Formula	Symmetry	Case	Functional	Remark	Ionization potential [eV]
Co1 Ga1 O6 Ta1	P42nm, No. 102	(100) surface plane, from the bulk band edges	ML-HSE	-	8.59
Sr3Si4Sb6	P21/m	(001) surface, from the bulk band edges	ML-HSE	-	4.52
Ca4 O21 Si4 Te1 Zr3	C2/c, No. 15	(100) surface plane, from the bulk band edges	ML-r²SCAN	-	7.11
NiV2O6·4H2O	C2/c, No. 15	(13-2) surface plane, from the bulk band edges	ML-r²SCAN+U	-	7.27
Dy2 S4 Zn1	Fd-3m, No. 227	(110) surface plane, from the bulk band edges	ML-HSE	4f levels left out	6.32
CuWO4	P2/c	(11-1) surface, from the bulk band edges	ML-HSE	-	8.35
C1 Co1 O8 Rb3	P321, No. 150	(10-12) surface plane, from the bulk band edges	ML-HSE	-	5.97
NiS	P42/mmc	(101) surface, from the bulk band edges	ML-HSE	-	6.30
Ca1 O3 Si1	Pnma, No. 62	(001) surface plane, from the bulk band edges	ML-r²SCAN	-	6.69
P2 Tl1	Pna21, No. 33	(130) surface plane, from the bulk band edges	ML-r²SCAN	-	4.71
Co2 Ge1 Mn1 Se4	Pmn21, No. 31	(010) surface plane, from the bulk band edges	ML-HSE	-	5.93
Si3Ag6Sb2S9	Cmcm	(111) surface, from the bulk band edges	ML-r²SCAN	-	5.44
wolframite-type GaNbO4	-	(010) surface plane, from the bulk band edges	ML-HSE	-	8.26
I6 Rb2 Ru1	Fm-3m, No. 225	(110) surface plane, from the bulk band edges	ML-HSE	-	6.29
CdSe	P63mc	(11-20) surface, from the bulk band edges	ML-r²SCAN+rVV10	-	5.99
Mg1 Se8 Te3	P42/m, No. 84	(110) surface plane, from the bulk band edges	ML-HSE	-	5.39